Estimated by a model fitted to DFT

orthorhombic Pd3S(001)/monoclinic As2Se3(010) interface by ML-predicted r2SCAN+rVV10 (remark: this method failed a lab check: work of separation) -> interface separation energy 1.31 J m-2
rutile IrO2(110)/fluorite-type DyH2(111) interface by ML-predicted r2SCAN+rVV10 -> interface separation energy 4.08 J m-2
rhombohedral RbLuS2(0001)/cubic ScF3(110) interface by ML-predicted r2SCAN+rVV10 -> interface separation energy 0.31 J m-2
P42/mnm MoO2(101) on Pm-3m SrTl(111) by ML-predicted r2SCAN+rVV10 -> interface separation energy 1.99 J m-2
P6422 TaSi2(10-11) on F-43m GaN(110) by ML-predicted r2SCAN+rVV10 (remark: this method failed a lab check: work of separation) -> interface separation energy 2.31 J m-2
Fm-3m Mg2Sn(111) on Pm-3m CsPbCl3(100) by ML-predicted r2SCAN+rVV10 -> interface separation energy 0.65 J m-2
rhombohedral NiS(02-21)/cubic Ge(111) interface by ML-predicted r2SCAN+rVV10 (remark: this method failed a lab check: work of separation) -> interface separation energy 1.42 J m-2
tetragonal Cr5B3(001)/orthorhombic Bi2SiO5(100) interface by ML-predicted r2SCAN+rVV10 (remark: this method failed a lab check: work of separation) -> interface separation energy 4.04 J m-2